# Surrogate-model predictions for materials that may not exist (not simulated directly)

Formula & Theory & Remark & Hole Schottky barrier [eV] \\
\hline
ZnSe(001) with a TaCr$_{2}$ overlayer & ML-r2SCAN with HSE06 band edges & this method failed a lab check & 1.11 \\
3C-SiC(110) with a NbB$_{2}$ overlayer & ML-r2SCAN with HSE06 band edges & this method failed a lab check & 1.72 \\
ErGa2 on GaN(0001) & ML-r2SCAN with HSE06 band edges & this method failed a lab check; 4f levels left out & 2.41 \\
Si(110) with a Lu$_{5}$Si$_{3}$ overlayer & ML-r2SCAN with HSE06 band edges & this method failed a lab check & 0.80 \\
LaS on AlGaN2(000-1) & ML-r2SCAN with HSE06 band edges & this method failed a lab check & 1.97 \\
ZnO(0001) with an IrO$_{2}$ overlayer & ML-r2SCAN with HSE06 band edges & this method failed a lab check & 1.55 \\
CuGa2 on CdTe(110) & ML-r2SCAN with HSE06 band edges & this method failed a lab check & 0.99 \\
In$_{2}$AsP(001) with a ScIr$_{2}$ overlayer & ML-r2SCAN with HSE06 band edges & this method failed a lab check & 0.93 \\